Estimates from a network trained on simulations for known or invented materials (not calculations)

We ran ML-HSE06 on a vanadium atom occupying a tungsten lattice site in W<sub>2</sub>O<sub>3</sub>(PO<sub>4</sub>)<sub>2</sub> (Pnma) (remark: further charges may be stable) and found that its transition level above valence band (0/-1) is 1.86 eV.

We ran ML-HSE06 on a zinc vacancy in Sr<sub>2</sub>ZnAs<sub>2</sub> (P-6m2) (remark: further charges may be stable) and found that its transition level above valence band (0/-1) is 0.06 eV.

We ran ML-r2SCAN with HSE06 band edges on an oxygen vacancy in Ge<sub>3</sub>Mo<sub>2</sub>S<sub>4</sub>O<sub>18</sub> (P-3m1) (remark: further charges may be stable) and found that its transition level above valence band (0/-1) is 2.74 eV.

When a silicon vacancy in PdSi<sub>7</sub>O<sub>16</sub> (C2) is calculated with ML-r2SCAN with HSE06 band edges (remark: further charges may be stable), the transition level above valence band (0/-1) is 1.85 eV.

When N on Te's site in Hf8TeS3N8 (I4/mmm) is calculated with ML-r2SCAN with HSE06 band edges (remark: further charges may be stable), the transition level above valence band (0/-1) is 0.10 eV.

When antisite cesium on the oxygen sublattice in Cs<sub>3</sub>B<sub>7</sub>O<sub>12</sub> (R3m) is calculated with ML-DD-RSH-CAM (remark: further charges may be stable), the transition level above valence band (0/-1) is 7.71 eV.

We ran ML-DD-RSH-CAM on an oxygen vacancy in SrY<sub>2</sub>Ge<sub>2</sub>O<sub>7</sub>F<sub>2</sub> (P-1) (remark: further charges may be stable) and found that its transition level above valence band (0/-1) is 7.18 eV.

We ran ML-DD-RSH-CAM on Cr on In's site in CuInSiS4 (I-4) (remark: further charges may be stable) and found that its transition level above valence band (0/-1) is 1.82 eV.

When a strontium atom occupying a sodium lattice site in NaLiTc<sub>4</sub>Ag<sub>2</sub>O<sub>16</sub> (Cm) is calculated with ML-DD-RSH-CAM (remark: further charges may be stable), the transition level above valence band (0/-1) is 4.25 eV.

We ran ML-r2SCAN with HSE06 band edges on a niobium atom occupying a molybdenum lattice site in Y<sub>2</sub>Mo<sub>4</sub>O<sub>15</sub> (P2<sub>1</sub>/c) (remark: further charges may be stable) and found that its transition level above valence band (0/-1) is 1.60 eV.

When a selenium vacancy in Al<sub>2</sub>InSiSe<sub>6</sub> (P1) is calculated with ML-DD-RSH-CAM (remark: further charges may be stable), the transition level above valence band (0/-1) is 1.91 eV.

We ran ML-r2SCAN with HSE06 band edges on a nitrogen atom occupying an oxygen lattice site in MgY<sub>2</sub>O<sub>4</sub> (P4<sub>2</sub>/mbc) (remark: further charges may be stable) and found that its transition level above valence band (0/-1) is 2.19 eV.

When a selenium atom occupying an oxygen lattice site in kieserite (MgSO<sub>4</sub>·H<sub>2</sub>O) is calculated with ML-HSE06 (remark: further charges may be stable), the transition level above valence band (0/-1) is 5.77 eV.

We ran ML-r2SCAN with HSE06 band edges on an oxygen atom occupying a fluorine lattice site (O_F) in BaTaF7 (Pa-3) (remark: further charges may be stable) and found that its transition level above valence band (0/-1) is 3.84 eV.

When Mg on La's site in La6YAlCu2O14 (Pmc21) is calculated with ML-r2SCAN with HSE06 band edges (remark: further charges may be stable), the transition level above valence band (0/-1) is 0.77 eV.

When a plutonium vacancy in CsLiPuTe<sub>3</sub> (Cmcm) is calculated with ML-HSE06 (remark: further charges may be stable), the transition level above valence band (0/-1) is 0.51 eV.

We ran ML-r2SCAN with HSE06 band edges on a germanium vacancy in GeO<sub>2</sub> (Pnna) (remark: further charges may be stable) and found that its transition level above valence band (0/-1) is 2.15 eV.

When a potassium vacancy in KInGeTe<sub>4</sub> (I-4) is calculated with ML-r2SCAN+rVV10 with HSE06 band edges (remark: further charges may be stable), the transition level above valence band (0/-1) is 0.13 eV.

When a fluorine atom occupying an oxygen lattice site in Sn<sub>3</sub>O<sub>4</sub> (P4<sub>2</sub>/mbc) is calculated with ML-HSE06 (remark: further charges may be stable), the transition level above valence band (0/-1) is 2.08 eV.

We ran ML-HSE06 on an arsenic atom occupying a selenium lattice site in CsTeSe<sub>3</sub> (P2<sub>1</sub>/c) (remark: further charges may be stable) and found that its transition level above valence band (0/-1) is 0.28 eV.

When a gold atom occupying a magnesium lattice site in MgSe<sub>2</sub>O<sub>5</sub> (Pbcn) is calculated with ML-HSE06 (remark: further charges may be stable), the transition level above valence band (0/-1) is 2.48 eV.

We ran ML-r2SCAN with HSE06 band edges on antisite nitrogen on the tungsten sublattice in CsWNSe<sub>2</sub> (Pbcm) (remark: further charges may be stable) and found that its transition level above valence band (0/-1) is 0.96 eV.

We ran ML-r2SCAN with HSE06 band edges on an aluminum atom occupying a germanium lattice site in Mg<sub>2</sub>SnGeN<sub>4</sub> (Pmn2<sub>1</sub>) (remark: further charges may be stable) and found that its transition level above valence band (0/-1) is 0.84 eV.

When a selenium vacancy in InAlSe<sub>3</sub> (Cc) is calculated with ML-r2SCAN+rVV10 with HSE06 band edges (remark: further charges may be stable), the transition level above valence band (0/-1) is 2.00 eV.

When antisite oxygen on the beryllium sublattice in BeSiO<sub>3</sub> (Aem2) is calculated with ML-DD-RSH-CAM (remark: further charges may be stable), the transition level above valence band (0/-1) is 5.07 eV.

We ran ML-DD-RSH-CAM on a lithium atom occupying a strontium lattice site in SrH<sub>2</sub>P<sub>2</sub>O<sub>7</sub> (C2/c) (remark: further charges may be stable) and found that its transition level above valence band (0/-1) is 3.37 eV.

We ran ML-r2SCAN+rVV10 with HSE06 band edges on a nitrogen atom occupying a tellurium lattice site in BaTe<sub>2</sub> (I4/mcm) (remark: further charges may be stable) and found that its transition level above valence band (0/-1) is 0.24 eV.

We ran ML-r2SCAN with HSE06 band edges on a carbon atom occupying a nitrogen lattice site in GaAl<sub>3</sub>N<sub>4</sub> (P-43m) (remark: further charges may be stable) and found that its transition level above valence band (0/-1) is 1.84 eV.

When a Mn dopant on a Tb site (Mn_Tb) in M-type terbium tantalate is calculated with ML-r2SCAN with HSE06 band edges (remark: further charges may be stable; 4f levels left out), the transition level above valence band (0/-1) is 2.14 eV.

We ran ML-DD-RSH-CAM on a hydrogen interstitial defect in PtN<sub>2</sub>S<sub>2</sub> (C2/m) (remark: further charges may be stable) and found that its transition level above valence band (0/-1) is 2.34 eV.

When K on Ba's site in BaLa2PdO5 (P4/mbm) is calculated with ML-HSE06 (remark: further charges may be stable), the transition level above valence band (0/-1) is 0.40 eV.

When a sulfur atom occupying a chlorine lattice site in Mg<sub>2</sub>BrCl<sub>3</sub> (R-3m) is calculated with ML-DD-RSH-CAM (remark: further charges may be stable), the transition level above valence band (0/-1) is 3.71 eV.